Surrogate-model predictions

Crystal, Theory, Remark, Work of interfacial separation [J m⁻²]
cubic Nb3Pt (111) deposited on hexagonal AlN (0001)A, ML-predicted r2SCAN+rVV10, this method failed a lab check: work of separation, 3.7